Output of a DFT surrogate:

ML-r²SCAN with HSE06 band edges run on LaPd3 contact to InAlAs2(110) (remark: this method failed a lab check) finished: Schottky barrier Φn = 0.55 eV
ML-r²SCAN with HSE06 band edges run on Ir2Si contact to GaAs(001) (remark: this method failed a lab check) finished: Schottky barrier Φn = 0.68 eV
ML-r²SCAN with HSE06 band edges run on SnP3 contact to 3C-SiC(110) (remark: this method failed a lab check) finished: Schottky barrier Φn = 0.16 eV
ML-r²SCAN with HSE06 band edges run on LaIr2 contact to InGaAs2(110) (remark: this method failed a lab check) finished: Schottky barrier Φn = -0.14 eV